amorphous As32S68 (at.%) by ML-r²SCAN+rVV10 (remark: a learned potential made the glass) → material density 2.86 g/cm3
non-crystalline HfLaTiOx (Hf:La:Ti = 87:10:3) by ML-r²SCAN+rVV10 (remark: a learned potential made the glass) → material density 9.00 g/cm3
amorphous (SnO2)0.925(Sc2O3)0.075 by ML-r²SCAN+rVV10 (remark: a learned potential made the glass) → material density 6.26 g/cm3
amorphous Ge7As8Se58S27 (at.%) by ML-r²SCAN+rVV10 (remark: a learned potential made the glass) → material density 3.66 g/cm3
amorphous Ni58N42 (at.%) by ML-r²SCAN (remark: a learned potential made the glass) → material density 6.17 g/cm3
amorphous Al51Zn49 oxide by ML-r²SCAN+rVV10 (remark: a learned potential made the glass) → material density 4.12 g/cm3
amorphous Ge53Sb13Se34 (at.%) by ML-r²SCAN+rVV10 (remark: a learned potential made the glass) → material density 5.09 g/cm3
amorphous Ta66Ca19Al15 oxynitride with 19% N by ML-r²SCAN+rVV10 (remark: a learned potential made the glass) → material density 6.93 g/cm3
amorphous Ge18Sn48Se34 by ML-r²SCAN+rVV10 (remark: a learned potential made the glass) → material density 5.53 g/cm3
amorphous (SnO2)0.54(TeO2)0.36(SiO2)0.06(WO3)0.04 by ML-r²SCAN+rVV10 (remark: a learned potential made the glass) → material density 5.84 g/cm3
amorphous (SiO2)0.824(P2O5)0.118(Al2O3)0.059 by ML-r²SCAN+rVV10 (remark: a learned potential made the glass) → material density 2.29 g/cm3
amorphous Fe56P30Ti14 by ML-r²SCAN (remark: a learned potential made the glass) → material density 6.31 g/cm3